Estimates for ideal, clean interfaces

Q: What does ML-r²SCAN+rVV10 give for bcc Mo(111)/tetragonal SrAu$_2$O$_4$(110) (remark: this method failed a lab check: work of separation)?
A: The work of separation is 4.6 J m⁻².

Task: estimate the ML-r²SCAN+rVV10 result for Pnma CoB(210) on Pm-3m VIr3(110).
Answer: work of separation 4.8 J m⁻²

Task: estimate the ML-r²SCAN+rVV10 result for bcc W(111)/orthorhombic Te$_2$SO$_7$(110) (remark: this method failed a lab check: work of separation).
Answer: work of separation 2.3 J m⁻²

Q: What does ML-r²SCAN+rVV10 give for tetragonal Dy$_2$O$_2$Te(101)/fluorite CaF$_2$(111)?
A: The work of separation is 0.7 J m⁻².

Task: estimate the ML-r²SCAN+rVV10 result for Pd(001)/Al$_2$SiO$_5$(101) (remark: this method failed a lab check: a work of adhesion's change between two substrates).
Answer: work of separation 1 J m⁻²

Q: What does ML-r²SCAN+rVV10 give for bcc Ta(110)/orthorhombic Sr$_2$Ge(010) (remark: this method failed a lab check: work of separation)?
A: The work of separation is 2.2 J m⁻².

Task: estimate the ML-r²SCAN+rVV10 result for cubic ScPdSb(110)/rhombohedral RbSmO$_2$(10$\bar{1}$4).
Answer: work of separation 1 J m⁻²

Task: estimate the ML-r²SCAN+rVV10 result for trigonal BaMg$_2$Bi$_2$(0001)/cubic CsPbBr$_3$(100).
Answer: work of separation 0.6 J m⁻²

Task: estimate the ML-r²SCAN+rVV10 result for Pn-3m SiC2N4(110) on F-43m GaP(110).
Answer: work of separation 0.3 J m⁻²

Q: What does ML-r²SCAN+rVV10 give for Al(001) on MgF2(100) (rutile structure) (remark: this method failed a lab check: a work of adhesion's change between two substrates)?
A: The work of separation is 0.2 J m⁻².

Q: What does ML-r²SCAN+rVV10 give for rock-salt LiI(110)/half-Heusler ZrCoBi(110)?
A: The work of separation is 1.2 J m⁻².

Q: What does ML-r²SCAN+rVV10 give for WC-type ZrTe(11$\bar{2}$0)/tetragonal W$_2$B(001)?
A: The work of separation is 2.7 J m⁻².

Q: What does ML-r²SCAN+rVV10 give for tetragonal V$_3$B$_2$(110)/monoclinic Te$_2$O$_5$(100) (remark: this method failed a lab check: work of separation)?
A: The work of separation is 6 J m⁻².

Task: estimate the ML-r²SCAN+rVV10 result for Fm-3m Mg2Ge(110) on P21/c Ag2SiS3(001).
Answer: work of separation 0.8 J m⁻²

Q: What does ML-r²SCAN+rVV10 give for rhombohedral PdCoO$_2$(0001)/tetragonal V$_3$B$_2$(110)?
A: The work of separation is 6 J m⁻².

Task: estimate the ML-r²SCAN+rVV10 result for cubic ZrIr$_3$(100)/cubic YMg(111).
Answer: work of separation 4.2 J m⁻²

Task: estimate the ML-r²SCAN+rVV10 result for cubic SrTiO$_3$(110)/monoclinic Ga$_2$Se$_3$(010).
Answer: work of separation 1 J m⁻²

Q: What does ML-r²SCAN+rVV10 give for Fm-3m DyH2(111) on R-3m LaCuO2(01-12) (remark: this method failed a lab check: work of separation)?
A: The work of separation is 1.4 J m⁻².

Task: estimate the ML-r²SCAN+rVV10 result for tetragonal FePt(100)/palmierite-type Ba$_3$P$_2$O$_8$(0001) (remark: this method failed a lab check: work of separation).
Answer: work of separation 0.3 J m⁻²

Q: What does ML-r²SCAN+rVV10 give for orthorhombic BiTi$_8$O$_7$(010)/fcc Rh(111)?
A: The work of separation is 3.7 J m⁻².

Q: What does ML-r²SCAN+rVV10 give for tetragonal CuAl$_2$(101)/tetragonal Ta$_2$Se(001)?
A: The work of separation is 0.5 J m⁻².

Q: What does ML-r²SCAN+rVV10 give for monoclinic Cu$_2$GeS$_3$(010)/cubic MnS(100)?
A: The work of separation is 0.7 J m⁻².

Q: What does ML-r²SCAN+rVV10 give for cubic V$_3$Sn(100)/ferroelectric orthorhombic ZrO$_2$(110) (remark: this method failed a lab check: work of separation)?
A: The work of separation is 2.8 J m⁻².

Task: estimate the ML-r²SCAN+rVV10 result for α-Pt$_2$Si(100)/tetragonal BiOCl(001) (remark: this method failed a lab check: work of separation).
Answer: work of separation 0.4 J m⁻²

Q: What does ML-r²SCAN+rVV10 give for tetragonal InGaP$_2$(112) [zincblende (110)]/β-YSF(10$\bar{1}$0)?
A: The work of separation is 0.7 J m⁻².

Q: What does ML-r²SCAN+rVV10 give for tetragonal CoSn$_2$(101)/tetragonal Ba$_4$As$_2$O(001) (remark: this method failed a lab check: work of separation)?
A: The work of separation is 0.8 J m⁻².

Task: estimate the ML-r²SCAN+rVV10 result for tetragonal Ti$_5$Si$_4$(101)/cubic MgAg(110).
Answer: work of separation 2.3 J m⁻²

Q: What does ML-r²SCAN+rVV10 give for CoAl(110) on LaAlO3(10−10) (rhombohedral perovskite structure) (remark: this method failed a lab check: a work of adhesion's change between two substrates)?
A: The work of separation is 1.1 J m⁻².

Q: What does ML-r²SCAN+rVV10 give for hexagonal CaIn$_2$P$_2$(0001)/cubic AlP(111)A?
A: The work of separation is 1.3 J m⁻².

Task: estimate the ML-r²SCAN+rVV10 result for cubic Fe(110)/cubic YB$_6$(110).
Answer: work of separation 3.5 J m⁻²

Q: What does ML-r²SCAN+rVV10 give for cubic LaZn(110)/cubic Ir(110)?
A: The work of separation is 4.5 J m⁻².

Q: What does ML-r²SCAN+rVV10 give for Pm-3m Po(100) on P63/mmc LiO(11-20) (remark: this method failed a lab check: work of separation)?
A: The work of separation is 0.7 J m⁻².